| formula | symmetry | system | functional | remark | result |
|---|---|---|---|---|---|
| LaTcB₄ | Pbam, orthorhombic | - | ML-DFT-r2SCAN | - | bulk modulus 207 GPa |
| Co₀.₄₂Fe₀.₁₉Zr₀.₀₉B₀.₃ glass | - | - | ML-DFT-r2SCAN | a learned potential made the glass | density 7.55 g/cm³ |
| Hf₃Ge₂(110) (P4/mbm)/MoSe₂(0001) (P6₃/mmc) interface | - | - | ML-r²SCAN+rVV10 with HSE06 band edges | this method failed a lab check | electron barrier 0.59 eV |
| LiBa₄Al₃P₆ | Im3̄m, cubic | - | ML-DFT-r2SCAN | - | formation energy -1.06 eV/atom |
| Sr3Ga2P4 | C2/c | interstitial P, in the growth that favours it most | ML-r²SCAN with HSE06 band edges | further charges may be stable | formation energy with Fermi level in mid gap 1.13 eV |
| AgCuCl4 | C2/c | - | ML-r²SCAN+rVV10 | - | hole mass 2.36 m_e |
| Pd(111) on a tugarinovite-type MoO₂(1̄01) substrate | - | - | ML-r²SCAN+rVV10 | this method failed a lab check | work of separation 1.37 J/m² |
| β-Ga₂O₃/β-(AlₓGa₁₋ₓ)₂O₃ (x = 0.75) heterostructure on a (2̄01) β-Ga₂O₃ substrate | - | - | an ML model of a dielectric-dependent hybrid + SOC | this method failed a lab check | electron barrier from the first layer into the second 1.21 eV |
| zinc silicon phosphide | I4̄2d, tetragonal | - | ML-r²SCAN+rVV10 | - | mean lattice thermal conductivity with one isotope of each element at 300 K by the Boltzmann equation in r2SCAN 31.0 W/(m K) |
| CuRhTe₄ | C2/m, monoclinic | - | ML-DFT-r2SCAN | - | predicted band gap 0.00 eV |
| amorphous Ag14In3Se83 | - | - | ML-r²SCAN+rVV10 | a learned potential made the glass | Young's modulus 20.7 GPa |
| Pt(100) (Fm3̄m)/Ga₃PO₇(112̄0) (R3m) interface | - | - | ML-r²SCAN+rVV10 with HSE06 band edges | this method failed a lab check | electron barrier 2.40 eV |
| Nb₃Ir gate electrode on a-Al₂O₃, with 4.5 O/nm² at the interface | - | - | ML-DFT-r2SCAN | a learned potential made the glass; this method failed a lab check | effective work function 4.29 eV |
| Ta₄AlC₃(0001) (P6₃/mmc)/La₃TaO₇(100) (Cmcm) interface | - | - | ML-r²SCAN+rVV10 with HSE06 band edges | this method failed a lab check | electron barrier 3.23 eV |
| InB2Sb3 | Cc | Sb on B's site | ML-r²SCAN+rVV10 with HSE06 band edges | further charges may be stable | transition level above valence band (+1/0) 0.58 eV |
| Fe₀.₈Mn₀.₁₄C₀.₀₆ glass | - | - | ML-DFT-r2SCAN | a learned potential made the glass; the modulus is about 15% above a fully relaxed glass's | Young's modulus 141 GPa |
| amorphous Si₀.₅₅La₀.₄₅O₁.₇₇₅ | - | - | an ML model of a learned potential | - | density 4.31 g/cm³ |
| amorphous Si₀.₆₅Ca₀.₃₅O₁.₆₅ | - | - | ML-DFT-r2SCAN | a learned potential made the glass | static dielectric constant 7.09 |
| Sr0.5Ca0.5SnO3/PbTiO3 on SrTiO3(001) | - | - | an ML model of a dielectric-dependent hybrid + SOC | this method failed a lab check | electron barrier from the first layer into the second -0.71 eV |
| ZrRh₃/c-BN(001) interface | - | - | ML-r²SCAN with HSE06 band edges | this method failed a lab check | electron barrier 3.64 eV |
| Ti3TeSe8S | C2/m | (001) surface | ML-r²SCAN+rVV10 | - | surface energy 0.16 J/m2 |
| LaSiAsO₆ | P6̄c2, hexagonal | - | ML-HSE06+D3 | - | predicted band gap 6.15 eV |
| (010) double perovskite LiPr₂OsO₆ surface | - | from the bulk band edges | ML-DFT-r2SCAN | 4f levels left out | ionization energy 5.16 eV |
| TiNb₃Zn₈ | P3m1, trigonal | - | ML-DFT-r2SCAN | - | predicted band gap 0.00 eV |
| ZnIn₂CrO₆ | P1, triclinic | - | ML-r²SCAN+U | - | mean electron effective mass 6.7 m_e |
| Fe₃Ru₄Al | I4/mmm, tetragonal | - | ML-DFT-r2SCAN | - | bulk modulus 231 GPa |
| TiPtGe(110) (F4̄3m)/CoAl₂O₄(100) (Fd3̄m) heterointerface | - | - | ML-r²SCAN+rVV10 with HSE06 band edges | - | valence offset (film less substrate) 2.10 eV |
| Na₀.₇₅Ta₀.₂₂Mo₀.₀₃ glass | - | - | ML-DFT-r2SCAN | a learned potential made the glass; the modulus is about 15% above a fully relaxed glass's | Young's modulus 21.2 GPa |
| amorphous Ge₀.₅Sb₀.₄₄Te₀.₀₆ | - | - | ML-r²SCAN+rVV10 | a learned potential made the glass | density 5.74 g/cm³ |
| (112) ordered Y₂PtAs₀.₅Sb₀.₅ surface | P4/mmm, tetragonal | - | ML-r²SCAN+rVV10 | - | surface energy 1.05 J/m2 |
| β-chromium(II) diphosphate | - | - | ML-r²SCAN+U and HSE06 | - | static dielectric constant 7.6 |
| Fe₉Ge | C2/m, monoclinic | - | ML-DFT-r2SCAN | - | plasma frequency 4.67 eV |